Q: What does ML-r2SCAN with HSE06 band edges give for a hydrogen interstitial defect (H_i) in O4SnTi (Cm) (in the growth that favours it most) (remark: further charges may be stable)?
A: The formation energy with Fermi level in mid gap is -0.33 eV.

Q: What does ML-r2SCAN+rVV10 give for the (110) face of CdO4Zn3 (Pmn21)?
A: The surface energy is 1.20 J/m2.

Q: What does an ML model of a dielectric-dependent hybrid + SOC give for a K0.5Ag0.5TaO3/SrSnO3 heterostructure (substrate: SrTiO3(001)) (remark: this method failed a lab check)?
A: The electron barrier from the first layer into the second is 0.32 eV.

Task: estimate the ML-r²SCAN result for AlAu2Cd3Mg3 (P21/m).
Answer: formation energy -0.30 eV/atom